Neural-network predictions for possibly hypothetical materials

I4/m Nb5Se4(100) on F-43m AlSb(110) / ML-r2SCAN+rVV10 (remark: this method failed a lab check) / W_sep: 0.44 J m⁻²
Sr0.5Pb0.5SnO3/SrHfO3 on SrTiO3(001) / an ML model of a dielectric-dependent hybrid + spin-orbit coupling (remark: this method failed a lab check) / conduction band offset (SrHfO3 relative to Sr0.5Pb0.5SnO3): 1.93 eV